A fitted model's guesses for real and hypothetical materials (not first-principles results)

formula; symmetry; method; R(650 nm) [%]
C3Co4Te3W2; C2/c, #15; ML-DFT (r2SCAN); 49.3